Task: estimate the ML-r2SCAN+rVV10 result for P-3m1 ZrSe2(0001) on F-43m SiC(110) (remark: this method failed a lab check).
Answer: work of separation 0.4 J/m²

Task: estimate the ML-r2SCAN+rVV10 result for Pnnm RuP2(101) on P-3m1 HfS2(0001), fit 2 (remark: this method failed a lab check).
Answer: work of separation 0.6 J/m²

Task: estimate the ML-r2SCAN+rVV10 result for the (113) tetragonal HgSnAl₂Ca₆O₁₂ surface (space group P4̄m2).
Answer: surface energy 1.3 J/m2

Task: estimate the ML-r2SCAN+rVV10 result for Sn(100) on an YOF(0001) substrate (remark: this method failed a lab check).
Answer: work of separation 0.3 J/m²

Task: estimate the ML-r2SCAN+rVV10 result for cubic Si(100) with an orthorhombic CaSO₄(001) overlayer (remark: this method failed a lab check).
Answer: work of separation 0.4 J/m²

Q: What does ML-r2SCAN+rVV10 give for orthorhombic ThS₂(001) with a cubic Ir(100) overlayer (remark: this method failed a lab check)?
A: The work of separation is 2.6 J/m².

Task: estimate the ML-r2SCAN with hybrid band edges result for amorphous Ti₀.₆Nb₀.₄O₂.₂/4H-SiC (remark: a learned potential made the glass; this method failed a lab check).
Answer: electron barrier -0.3 eV

Q: What does ML-r2SCAN give for the (010) surface of Ca15As4P8O45 (space group P2/c)?
A: The ionization energy is 6.2 eV.

Task: estimate the ML-r2SCAN result for the (101̄1) rhombohedral Zr₇Ca₂O₁₆ surface (space group R3̄) (from the bulk band edges).
Answer: ionization energy 6.8 eV

Task: estimate the ML-r2SCAN result for the amorphous Al₂O₃–Ir₃Ta interface (remark: a learned potential made the glass).
Answer: unrelaxed work of separation 2.0 J/m²

Task: estimate the ML-r2SCAN+rVV10 result for the Nb₃SBr₇ bilayer (remark: this method failed a lab check).
Answer: work of separation 0.25 J/m²

Task: estimate the ML-r2SCAN result for amorphous Hf81Sc19 oxide (remark: a learned potential made the glass).
Answer: static dielectric constant 19

Task: estimate the ML-r2SCAN result for amorphous Ge19Sb6Se75 (remark: a learned potential made the glass).
Answer: static dielectric constant 9

Q: What does ML-r2SCAN+rVV10 give for trigonal MgZnGeLi₂Te (space group P3m1)?
A: The bulk modulus is 47 GPa.

Q: What does ML-HSE06 on a learned potential's paths give for Ru migration by the vacancy mechanism in Pb15RuTe24 (space group P1) (path: the easiest)?
A: The migration barrier is 2.0 eV.

Task: estimate the ML-r2SCAN+rVV10 result for orthorhombic C₁₆H₁₄O₆ (space group Pba2).
Answer: mean electron mass 6 m_e